Note: every value here is a machine-learned estimate of the named method's result; none was calculated or measured. Some random noise has been added.

What does surrogate HSE06 give for the neutral binding energy (referenced to the two isolated neutral defects, positive if pairing is favoured) of the nearest-neighbour configuration of a single As vacancy and Cr on the Ga sublattice in InGaAs2? 0.05 eV.
For P at a site normally held by O as a nearest neighbour of Cd occupying one Mg site in rock-salt MgO, we find the surrogate HSE06 pair stabilization energy (energy saved by combining two neutral defects into a neutral complex) to be 0.49 eV.
The table lists the surrogate HSE06 binding energy (neutral pair relative to its separate neutral parts, positive if bound) for the first-neighbour pair formed by the Na_i defect and substitutional N on the O site in hexagonal La2O3 as 3.57 eV.
The neutral-pair binding energy (positive when the pair is more stable than its separate neutral parts) obtained with surrogate HSE06 for the defect formed when the Y monovacancy captures a single Mo interstitial in Y2O3 (Ia-3) is 10.19 eV.
Going by surrogate HSE06, the defect-pair binding energy (all species neutral, positive for attraction) for the nearest-neighbour configuration of Cl on the O sublattice and the Ta interstitial in GeO2 (P3121) should be about -1.02 eV.
Next is a defect pair in GaSb (F-43m) with one La atom in place of a host Ga atom next to Fe at an interstitial site, where surrogate HSE06 puts the association energy (energy released on pairing, with all species neutral) at 1.81 eV.
For reference, the surrogate HSE06 neutral complex binding energy for a defect pair in SrTiO3 (I4/mcm) with interstitial Co next to an extra Ti atom between lattice sites is 0.28 eV.
For the neutral complex binding energy for the Se-on-As substitution next to Ga substituting for B in zinc-blende BAs, the surrogate HSE06 value is 0.85 eV.
In surrogate HSE06, the neutral-pair binding energy (positive when the pair is more stable than its separate neutral parts) associated with an added H atom on top of the layer and the Cl_Se substitutional defect in adjacent positions in the monolayer WSe2 lattice is 0.2 eV.
Note on Ni on the Al sublattice and the V_As defect side by side in AlAs (F-43m): neutral binding energy (referenced to the two isolated neutral defects, positive if pairing is favoured) with surrogate HSE06 is 1.4 eV.
The surrogate HSE06 prediction for the binding energy (cost of moving the two defects far apart, all species neutral) of hafnon, HfSiO4 with Ga on the Hf sublattice sitting right next to a vacancy left by a missing Si atom is about 1.57 eV.
We consider Si on the P sublattice immediately neighbouring Cu at a site normally held by Ga in GaP, for which the surrogate HSE06 association energy (energy released on pairing, with all species neutral) is 0.3 eV.
